Surrogate-model predictions for possibly hypothetical materials (not first-principles results):

Calculations on a vacant Ca site (Va_Ca) in monoclinic LiCa2Bi5Se2S10 in C2/m (under the most favorable growth conditions for the defect) with ML-r²SCAN with HSE06 band edges (remark: further charges may be stable) yield a formation energy with Fermi level in mid gap of 0.7 eV.

Calculations on Al at the Hf position (Al_Hf) in monoclinic Ba7Cd2Zn4Hf4O21 in Cm (under the most favorable growth conditions for the defect) with ML-r²SCAN+rVV10 with HSE06 band edges (remark: further charges may be stable) yield a formation energy with Fermi level in mid gap of 0.5 eV.

With an ML model of the study of a defect (r²SCAN+rVV10, against HSE06's band edges), we obtain for Sc at the Ti position (Sc_Ti) in monoclinic Sn2Ti3O8 in C2/m (remark: further charges may be stable) a defect's formation energy in mid-gap, under the growth that favours it of 0.1 eV.

With an ML model of the study of a defect (r²SCAN+rVV10, against HSE06's band edges), we obtain for O on Sb's site in SbS2 in C2/m (remark: further charges may be stable) a defect's formation energy in mid-gap, under the growth that favours it of 1.3 eV.

Calculations on a B interstitial (B_i) in orthorhombic AuTaO4 in Pnna with an ML model of the study of a defect (r²SCAN, against HSE06's band edges) (remark: further charges may be stable) yield a defect's formation energy in mid-gap, under the growth that favours it of 1.9 eV.

Calculations on a H interstitial (H_i) in monoclinic KPO3 (potassium metaphosphate) in P2_1/c (under the most favorable growth conditions for the defect) with ML-r²SCAN with HSE06 band edges (remark: further charges may be stable) yield a formation energy with Fermi level in mid gap of 1.4 eV.

With an ML model of the study of a defect (r²SCAN, against HSE06's band edges), we obtain for a Ru interstitial (Ru_i) in tetragonal SrNdAlGeO6 in P4/n (remark: further charges may be stable) a defect's formation energy in mid-gap, under the growth that favours it of 8.2 eV.

With ML-r²SCAN with HSE06 band edges, we obtain for Sr at the Ag position (Sr_Ag) in hexagonal AgCuAl2O4 in P-6m2 (under the most favorable growth conditions for the defect) (remark: further charges may be stable) a formation energy with Fermi level in mid gap of 4.0 eV.

With ML-r²SCAN with HSE06 band edges, we obtain for Zn at the Ga position (Zn_Ga) in trigonal GaPO4 (gallium phosphate) in P3_121 (under the most favorable growth conditions for the defect) (remark: further charges may be stable) a formation energy with Fermi level in mid gap of 0.5 eV.

Calculations on Mg at the Be position (Mg_Be) in rhombohedral BeO (beryllium oxide) in R3m with an ML model of the study of a defect (r²SCAN, against HSE06's band edges, with one trapped carrier's self-interaction removed) (remark: further charges may be stable) yield a defect's formation energy in mid-gap, under the growth that favours it of 1.5 eV.

Calculations on O on P's site in In4As3P in P-43m (in the growth that favours it most) with ML-r²SCAN+rVV10 with HSE06 band edges (remark: further charges may be stable) yield a formation energy with Fermi level in mid gap of 1.6 eV.

With ML-r²SCAN with HSE06 band edges, we obtain for a vacant Mg site (Va_Mg) in tetragonal RaMgAsF in P4/nmm (under the most favorable growth conditions for the defect) (remark: further charges may be stable) a formation energy with Fermi level in mid gap of 1.3 eV.